Calculated results with some random noise added

We ran approximate DFT-HSE06 on Ga on Si's site next to interstitial F in zinc-blende SiGe in F-43m (an ordered alloy) (remark: Ga_Si–F_i(0) can rearrange into a lower defect; Ga_Si–F_i can rearrange into a lower defect; F_i(+1) can rearrange into a lower defect; F_i can rearrange into a lower defect) and found that its binding energy E<sub>b</sub> (positive = bound) for Fermi energy at the valence band edge is 0.43 eV. When C on Al's site next to Ge on Al's site in alpha-Al2O3 in R-3c is calculated with approximate DFT-HSE06 (remark: C_Al–Ge_Al(-6) has rearranged away from the named sites; some electrons of C_Al–Ge_Al(-6) may be the host's own; C_Al–Ge_Al(-6) may not be converged; the host may rearrange around C_Al(-3); some electrons of Ge_Al(-3) may be the host's own), the binding energy E<sub>b</sub> (positive = bound) for Fermi energy at the conduction band edge is 1.37 eV. When an iron atom occupying a gallium lattice site adjacent to a gallium-site vacancy (Fe<sub>Ga</sub>–V<sub>Ga</sub>) in alpha-gallium mononitride is calculated with approximate DFT-HSE06, the trap level E<sub>t</sub> − E<sub>v</sub> (0/+) is 0.72 eV. When diffusion of interstitial aluminum in hexagonal boron nitride (charge state +3) is calculated with approximate DFT-HSE06, the (0 0 1) in-plane migration barrier is 0.45 eV. We ran approximate DFT-HSE06 on P on Ge's site next to a vacancy of O in α-quartz GeO2 in P3121 (remark: the host may rearrange around P_Ge(-1)) and found that its binding energy E<sub>b</sub> (positive = bound) for Fermi energy at the conduction band edge is 0.22 eV. We ran approximate DFT-HSE06 on a silicon atom occupying an yttrium lattice site adjacent to interstitial oxygen (Si<sub>Y</sub>–O<sub>i</sub>) in cubic yttrium sesquioxide in Ia-3 (remark: the host may rearrange around Si_Y–O_i(+3)) and found that its binding energy E<sub>b</sub> (positive = bound) for (Si<sub>Y</sub>-O<sub>i</sub>)[3+] formed from Si<sub>Y</sub>[2+] + O<sub>i</sub>[+] is 0.61 eV. When a lithium atom occupying a gallium lattice site adjacent to a tin atom occupying a gallium lattice site (Li<sub>Ga</sub>–Sn<sub>Ga</sub>) in beta-gallium sesquioxide in C2/m is calculated with approximate DFT-HSE06, the binding energy E<sub>b</sub> (positive = bound) for (Li<sub>Ga</sub>-Sn<sub>Ga</sub>)[0] formed from Li<sub>Ga</sub>[-] + Sn<sub>Ga</sub>[+] is 0.41 eV. When a silicon atom occupying an aluminum lattice site adjacent to a strontium atom occupying a lanthanum lattice site (Si<sub>Al</sub>–Sr<sub>La</sub>) in rhombohedral lanthanum aluminium oxide in R-3c is calculated with approximate DFT-HSE06, the binding energy E<sub>b</sub> (positive = bound) for neutral pair from neutral constituents is 5.02 eV. We ran approximate DFT-HSE06 on As on Ge's site next to Bi on Ge's site in diamond-cubic Ge in Fd-3m and found that its binding energy E<sub>b</sub> (positive = bound) for Fermi energy at mid-gap is -0.17 eV. We ran approximate DFT-r2SCAN on diffusion of interstitial nitrogen in tetragonal strontium titanium trioxide (charge state +3) and found that its (0 0 1) in-plane migration barrier is 0.84 eV. We ran approximate DFT-HSE06 on Ga on Hf's site next to Y on Hf's site in HfZrO4 in Pc (an ordered alloy) (remark: the host may rearrange around Ga_Hf–Y_Hf(+2); the host may rearrange around Ga_Hf(+1); the host may rearrange around Y_Hf(+1)) and found that its binding energy E<sub>b</sub> (positive = bound) for (Ga<sub>Hf</sub>-Y<sub>Hf</sub>)[2+] formed from Ga<sub>Hf</sub>[+] + Y<sub>Hf</sub>[+] is 1.34 eV. When a carbon atom occupying a sulfur lattice site adjacent to a sulfur-site vacancy (C<sub>S</sub>–V<sub>S</sub>) in molybdenite (moly disulfide) in P6<sub>3</sub>/mmc is calculated with approximate DFT-HSE06, the binding energy E<sub>b</sub> (positive = bound) for (C<sub>S</sub>-V<sub>S</sub>)[0] formed from C<sub>S</sub>[0] + V<sub>S</sub>[0] is 0.92 eV.